Values estimated by a neural network:

a-ZrO2 with a crystalline Al3Cd metal gate was studied in ML-DFT (r2SCAN) (remark: a learned potential made the glass), where its unrelaxed work of adhesion equals 2.05 J m-2.

a-SiO2 with a Ru3Sb metal gate was studied in ML-DFT (r2SCAN) (remark: a learned potential made the glass), where its unrelaxed work of adhesion equals 0.09 J m-2.